Properties predicted by machine learning for known or invented materials:

ML-r²SCAN gives ordered NiGa0.5Al1.5 (space group No. 115) a mean-field estimate of the ordering temperature of 77 K.

ML-r²SCAN predicts that SbO2 (space group No. 88) has a specific heat at constant volume at 298 K of 0.38 J/(g K).

ML-r2SCAN+rVV10 gives indium gallium phosphide (InGa2P3) (space group No. 36) a V/N of 22 Å³ per atom.

ML-r²SCAN predicts that BaNbVO6 (space group P-1) has an average phonon frequency of 364 cm-1.

ML-r2SCAN+rVV10 shifted to the HSE06 gap gives strontium scandium gallium selenide (Sr2ScGaSe5) (space group No. 36) a RI at 589 nm (along c) of 2.7.

ML-r²SCAN predicts that ZrNa2GeTe4 (space group No. 10) has a V/N of 29 Å³ per atom.

ML-r²SCAN predicts that BeBaP2O7 (space group No. 2) (at 300 K) has an anharmonic phonon line width in % of frequency (heat-capacity-weighted average) of 1.8.

ML-r2SCAN+rVV10 gives C20H22CoN12O4 (space group No. 2) an E(VB) − E(VB−1) in the spin channel of the valence-band maximum of 0.09 eV.

ML-r²SCAN predicts that Y4AlGe8 (space group P-1) has a D_calc of 5.8 g/cc.

ML-r²SCAN gives MoV7Ta7PoO40 (space group No. 8) an ionic part of the relative permittivity of 24.

ML-DD-r2SCANH with spin-orbit coupling predicts that barium lead selenide (Ba3PbSe4) (space group No. 63) has a difference between the lowest direct and fundamental band gaps (E_dir − E_g) in DD-r2SCANH of 0.02 eV.

ML-r²SCAN predicts that Y2NO8Sb (space group No. 119) has a highest LO frequency of the IR-active modes of 1368 cm-1.

ML-r²SCAN gives intermetallic Ba3Cd4In4 (space group No. 71) a minimum unscreened ħω_p over polarizations of 2.8 eV.

ML-r2SCAN with HSE06 band edges gives the N_O defect in MgLa2SiO6 (space group No. 148) (in the growth that favours it most) (remark: further charges may be stable) a formation energy at the VBM for charge state +2 of -0.5 eV.

ML-r2SCAN+rVV10 gives lanthanum cobalt carbide (La6Co2C) (space group No. 12) a spin polarization at the Fermi level of 3 %.

ML-r2SCAN+rVV10 and r2SCAN gives La4Sb2O3 (space group No. 12) an integrated intensity of the strongest infrared absorption band of 2677 km/mol.

ML-r2SCAN+rVV10 shifted to the HSE06 gap predicts that yttrium magnesium indium telluride (YMgInTe3) (space group No. 215) has a long-wavelength limit of the optical refractive index n_∞ of 2.9.

ML-r²SCAN predicts that Au7Rh2Pd5Mo12Fe2 (space group No. 166) has a net magnetic moment μ of 0.00 μB/atom.

ML-r²SCAN gives intermetallic YGa6Cu2Au2 (space group No. 12) a product of resistivity and mean free path of 15 ×10⁻¹⁶ Ω m².

ML-r2SCAN shifted to the HSE06 gap gives Ag2Cr5As5Se8S8 (space group No. 11) a static electronic birefringence of 0.22.

ML-r²SCAN predicts that iridium gold germanide (Ir2AuGe) (space group No. 123) has an absorption cross section per unit volume of a small sphere in water from 400 to 700 nm of 13 μm²/μm³.

ML-r²SCAN predicts that AuAlS2 (space group R-3m) has a summed IR intensity ΣI_IR of 1494 km/mol.

ML-r²SCAN predicts that Ca3Al5NiAs3Pd4 (space group No. 25) has a reflectance at 650 nm of 47 %.

ML-r²SCAN predicts that Mo4ReSi3 (space group I4/mcm) has a reflectance at 650 nm of 59 %.

ML-r2SCAN+rVV10 predicts that the interface between Os (0001) and Li2SiO3 (100) (lithium metasilicate type) has a metal–substrate distance of 2.4 angstrom.

ML-r2SCAN+rVV10 predicts that the interface between Ga (010) and CaF2 (110) (fluorite type) has a metal–substrate distance of 2.5 angstrom.

ML-r2SCAN with HSE06 band edges gives the Li_Zn defect in ordered ZnSe0.5S0.5 (space group No. 115) (in the growth that favours it most) (remark: further charges may be stable) a formation energy at the VBM for charge state +1 of 1.6 eV.

ML-r²SCAN gives intermetallic YZn6Ni6Au (space group No. 59) a bandwidth of hyperbolic dispersion of 0.00 eV.

ML-r²SCAN predicts that K2MgF4 (space group I4/mmm) has a Fröhlich coupling constant α for holes of 16.

ML-r²SCAN gives ScAgPb (space group P-62m) a SOC-corrected cohesive energy of 3.3 eV/atom.

ML-r2SCAN+rVV10 predicts that a Sr2ZnN2 (001) [I4/mmm]/HfS2 (0001) [P-3m1] junction has an interface dipole Δ of -3.4 eV.

ML-r2SCAN+rVV10 predicts that melt-quenched amorphous Si0.76Mg0.17Al0.07O1.795 (remark: a learned potential made the glass) has a cation coordination number (mean) of 4.1.